Surrogate-model predictions

- Sb(0001) on LaAlO3(10−10) (rhombohedral perovskite structure): ML-estimated r2SCAN+rVV10 (remark: this method failed a lab check: a work of adhesion's change between two substrates) separation work 0.4 J m⁻²
- Sc(0001) in contact with Ti-terminated Ti3SiC2(0001): ML-estimated r2SCAN+rVV10 (remark: this method has passed no lab check, and failed one on pairs that react) separation work 3.1 J m⁻²
- Cmc21 Mg2PN3(100) on R-3 La4Ti3O12(01-12): ML-estimated r2SCAN+rVV10 ideal work of separation (W_sep) 1.7 J m⁻²
- Fm-3m HgPo(100) on P63/mmc Tc(10-11): ML-estimated r2SCAN+rVV10 ideal work of separation (W_sep) 2.9 J m⁻²
- C2/c Ba2ZnO3(001)/Ibam SiSe2(110): ML-estimated r2SCAN+rVV10 ideal work of separation (W_sep) 0.4 J m⁻²
- P63/mcm Hf5Si3(10-10) on P42/mnm RuO2(100): ML-estimated r2SCAN+rVV10 ideal work of separation (W_sep) 5.6 J m⁻²
- P63mc InN(11-20)/R-3m CuCrO2(01-12): ML-estimated r2SCAN+rVV10 ideal work of separation (W_sep) 1.5 J m⁻²
- P6/mmm YGa2(10-11)/R-3 ScCl3(0001): ML-estimated r2SCAN+rVV10 (remark: this method failed a lab check: work of separation) ideal work of separation (W_sep) 0.3 J m⁻²
- Im-3m Fe(110) on Fd-3m LaMg2(100): ML-estimated r2SCAN+rVV10 ideal work of separation (W_sep) 2.8 J m⁻²
- Pm-3m ThTe(110) on Fd-3m HfW2(110): ML-estimated r2SCAN+rVV10 ideal work of separation (W_sep) 3.2 J m⁻²
- P63/mmc Ti(10-11) on I4/mmm NbGa3(112): ML-estimated r2SCAN+rVV10 ideal work of separation (W_sep) 3.7 J m⁻²
- Cmcm TaB(010)/P6222 NbSi2(10-10): ML-estimated r2SCAN+rVV10 ideal work of separation (W_sep) 4.7 J m⁻²